# Values estimated by a neural network for real and hypothetical materials (not first-principles results)

Formula & Space group & Method & Predicted band gap [eV] \\
\hline
Ba3Ga4O9 (barium gallium oxide) & R-3m & ML-r2SCAN & 3.5 \\
Sr2H2S & P-3m1 & ML-r2SCAN & 2.8 \\
intermetallic Ir4Pd & I4/m & ML-r2SCAN & 0.0 \\
COSe & Pnma & ML-r²SCAN+rVV10 & 2.9 \\
Zn16Mn10CuNaTe27 & R3m & ML-r2SCAN & 1.3 \\
intermetallic Sc5MgRh6 & Immm & ML-r2SCAN & 0.0 \\
Sc4Mg5 & P6/mmm & ML-r2SCAN & 0.0 \\
intermetallic Al3Zn & P6_3/mmc & ML-r2SCAN & 0.0 \\